# Estimates from a network trained on simulations for possibly hypothetical materials (not first-principles results)

GaLaO6PbTi (space group R3), neutral vacancy on the O sublattice; ML-DFT (r2SCAN); vacancy-induced Δμ_tot: -0.001 μB
Y5Mg10Cu2Ir5 intermetallic (space group P-6c2); ML-DFT (r2SCAN); spectral reflectance R(λ) at 550 nm: 58.3 %